# A fitted model's guesses for real and hypothetical materials

MgMn₂Pt₂ (space group P3̄m1, no. 164) was studied in ML-r2SCAN, quasi-harmonic to first order, where its mean linear thermal expansion coefficient at room temperature from r2SCAN equals 12.1 ppm/°C. MnSnSb₂ (space group I4̄2d, no. 122) was studied in ML-r2SCAN+rVV10, where its direction-averaged coefficient of linear thermal expansion (CLTE) at room temperature equals 4.6 ppm/°C. Within ML-r2SCAN, YAl3(BiO3)4 (space group R32) is found to have a direction-averaged coefficient of linear thermal expansion (CLTE) at room temperature of 7.9 ppm/°C. Within ML-r2SCAN, quasi-harmonic to first order, SrCuV₂O₇ (space group I4/mmm, no. 139) is found to have a mean linear thermal expansion coefficient at room temperature from r2SCAN of 7.4 ppm/°C. WB₂ (space group P6/mmm, no. 191) was studied in ML-r2SCAN, where its direction-averaged coefficient of linear thermal expansion (CLTE) at room temperature equals 7.0 ppm/°C. MgPtF6 (space group R-3) was studied in ML-r2SCAN+U, where its direction-averaged coefficient of linear thermal expansion (CLTE) at room temperature equals 18.7 ppm/°C. Within ML-r2SCAN, ScV5GeC3 (space group P-62m) is found to have a direction-averaged coefficient of linear thermal expansion (CLTE) at room temperature of 7.0 ppm/°C. Within ML-r2SCAN, TiSi3 (space group Imma) is found to have a direction-averaged coefficient of linear thermal expansion (CLTE) at room temperature of 9.0 ppm/°C.